| formula | space group | theory | DOS at E$_{F}$ [per eV per atom] |
|---|---|---|---|
| Mg3Zn2Ag | P4/mmm | ML-DFT (r2SCAN) | 0.279 |